ML-r²SCAN predicts that V(Bi)^{0} in HfBi4C4 (P6_3mc, no. 186) has a vacancy-induced Δμ_tot of 0.00 Bohr magnetons.